ML-r2SCAN with HSE06 band edges gives a copper monovacancy in Cu2MgGeSe2S2 (space group #42) (remark: further charges may be stable) a (0/-) defect level above the top of the valence band of 0.1 eV. ML-DFT-HSE06 predicts that a strontium monovacancy in ordered Sr1.5Ca1.5BN3 (space group #142) (remark: further charges may be stable) has a (0/-) defect level above the top of the valence band of 0.2 eV. ML-DFT-HSE06 predicts that an arsenic self-interstitial in ordered In0.5Ga0.5As (space group #57) (remark: further charges may be stable) has a (0/-) defect level above the top of the valence band of 0.7 eV. ML-DFT-HSE06 gives a substitutional beryllium impurity at the aluminum site in Bi4Al2S9 (space group #165) (remark: further charges may be stable) a (0/-) defect level above the top of the valence band of 0.0 eV. ML-DFT-HSE06 predicts that a nitrogen monovacancy in CaBe2N2 (space group #164) (remark: further charges may be stable) has a (0/-) defect level above the top of the valence band of 3.5 eV. ML-DFT-HSE06 gives C on N's site in Sr3AsN (space group C2/m) (remark: further charges may be stable) a (0/-) defect level above the top of the valence band of 1.0 eV. ML-r2SCAN with HSE06 band edges gives a substitutional carbon impurity at the nitrogen site in ordered Sc0.125Al0.875N (space group #8) (remark: further charges may be stable) a (0/-) defect level above the top of the valence band of 2.0 eV. ML-r2SCAN with HSE06 band edges predicts that a substitutional scandium impurity at the gallium site in La3GaO6 (space group #36) (remark: further charges may be stable) has a (0/-) defect level above the top of the valence band of 5.0 eV. ML-r2SCAN+rVV10 with HSE06 band edges gives C on As's site in Ba(AsF6)2 (space group P1) (remark: further charges may be stable) a (0/-) defect level above the top of the valence band of 4.0 eV. ML-DD-RSH-CAM predicts that Ga on S's site in MgS2 (space group P43212) (remark: further charges may be stable) has a (0/-) defect level above the top of the valence band of 2.5 eV. ML-r2SCAN with HSE06 band edges predicts that a substitutional lithium impurity at the zinc site in ZnBe3Te4 (space group #215) (remark: further charges may be stable) has a (0/-) defect level above the top of the valence band of 0.1 eV. ML-DFT-HSE06 predicts that Li on Hg's site in HgCdSeS (space group R3m) (remark: further charges may be stable) has a (0/-) defect level above the top of the valence band of 0.0 eV.